Estimates from a network trained on simulations for real and hypothetical materials (not simulated directly).

ML-r2SCAN shifted to the HSE06 gap+SOC gives PbGaBrCl4 (Fmmm, orthorhombic) a birefringence at a wavelength of 589 nm of 0.086. ML-r2SCAN+rVV10 shifted to the HSE06 gap gives HfLaH2I4 (P-6m2, hexagonal) a birefringence at a wavelength of 589 nm of 0.51. ML-r2SCAN shifted to the HSE06 gap predicts that Ti2N2S (Immm) has a birefringence at a wavelength of 589 nm of 0.95. ML-r2SCAN+rVV10 shifted to the HSE06 gap predicts that KGaSbS3 (C2/m, monoclinic) has a birefringence at a wavelength of 589 nm of 0.55. ML-r2SCAN shifted to the HSE06 gap gives RaTeO3 (P21/c, monoclinic) a birefringence at a wavelength of 589 nm of 0.101. ML-r2SCAN+rVV10 shifted to the HSE06 gap predicts that SrLaAuTeS2 (Cmcm, orthorhombic) has a birefringence at a wavelength of 589 nm of 0.158. ML-r2SCAN+U shifted to the HSE06 gap gives K3Mg2MoO6 (C2/m, monoclinic) a birefringence at a wavelength of 589 nm of 0.169. ML-r2SCAN+U shifted to the HSE06 gap predicts that Mn2WO4 (I41/amd, tetragonal) has a birefringence at a wavelength of 589 nm of 0.160. ML-r2SCAN shifted to the HSE06 gap predicts that K2BaPa2O7 (I4/mmm) has a birefringence at a wavelength of 589 nm of 0.046. ML-r2SCAN shifted to the HSE06 gap predicts that La2Sb2S2Cl2O13 (P21/c, monoclinic) has a birefringence at a wavelength of 589 nm of 0.062. ML-r2SCAN shifted to the HSE06 gap predicts that ScCr7Cu7PdO16 (Cm, monoclinic) has a birefringence at a wavelength of 589 nm of 0.40. ML-r2SCAN+rVV10 shifted to the HSE06 gap predicts that Ba3ZnSe2O2F4 (C2/c, monoclinic) has a birefringence at a wavelength of 589 nm of 0.28. ML-r2SCAN shifted to the HSE06 gap predicts that Ba2H3Cl (P-3m1, trigonal) has a birefringence at a wavelength of 589 nm of 0.061. ML-r2SCAN shifted to the HSE06 gap gives NaV3O8 (P-3m1, trigonal) a birefringence at a wavelength of 589 nm of 0.200. ML-r2SCAN shifted to the HSE06 gap predicts that NaBa4Al2La8O18Br3 (P42nm, tetragonal) has a birefringence at a wavelength of 589 nm of 0.0125. ML-r2SCAN shifted to the HSE06 gap predicts that BaLaReAs4 (P21/m, monoclinic) has a birefringence at a wavelength of 589 nm of 0.61. ML-r2SCAN+rVV10 shifted to the HSE06 gap predicts that olivine Lu2ZnS4 has a birefringence at a wavelength of 589 nm of 0.0239. ML-r2SCAN shifted to the HSE06 gap predicts that LaGa(CO3)2 (C2/c) has a birefringence at a wavelength of 589 nm of 0.171. ML-r2SCAN shifted to the HSE06 gap predicts that Cs4Tl3ScO8 (P-1, triclinic) has a birefringence at a wavelength of 589 nm of 0.150. ML-r2SCAN shifted to the HSE06 gap gives Li2CaPa2O7 (I4/mmm) a birefringence at a wavelength of 589 nm of 0.046. ML-r2SCAN+U shifted to the HSE06 gap gives NiTe2O6 (P21) a birefringence at a wavelength of 589 nm of 0.197. ML-r2SCAN+rVV10 shifted to the HSE06 gap gives NaBaCuCl4 (P21/m, monoclinic) a birefringence at a wavelength of 589 nm of 0.044. ML-r2SCAN+rVV10 shifted to the HSE06 gap gives C10H14P2Rb3 (R3m) a birefringence at a wavelength of 589 nm of 0.112. ML-r2SCAN shifted to the HSE06 gap predicts that Cd2Te2As9 (R-3m) has a birefringence at a wavelength of 589 nm of 0.46.